Values estimated by a neural network for real and hypothetical materials (not simulated directly):

When neutral V_Te in In2SiTe [I-42d] (Te-rich) is calculated with ML-r²SCANh, the E_f is 2.86 eV.
When neutral V_N in MoN4Zn3 [I-42m] (N-rich) is calculated with ML-DFT-r2SCAN, the E_f is 2.60 eV.
We ran ML-DFT-r2SCAN on neutral V_Ga in Ag2FeGaY4 [I4/mmm] (Ga-rich) and found that its E_f is 2.10 eV.
We ran ML-DFT-r2SCAN on neutral V_As in pyrite-type palladium diarsenide (As-rich) and found that its E_f is 2.35 eV.